Ca3MnNi3O8 (space group R-3m), at 300 kelvin
functional: ML-r²SCAN+U
50% thermal conductivity accumulation frequency: 79.2 1/cm

AsCuFeO5 (space group Pnma), at 300 kelvin
functional: ML-r²SCAN+U
50% thermal conductivity accumulation frequency: 59.2 1/cm

MgO6PtW (space group Pc), at 300 kelvin
functional: ML-r²SCAN
50% thermal conductivity accumulation frequency: 65.6 1/cm

GaO(OH) (gallium oxyhydroxide) (space group P63mc), at 300 kelvin
functional: ML-r²SCAN+rVV10
50% thermal conductivity accumulation frequency: 98 1/cm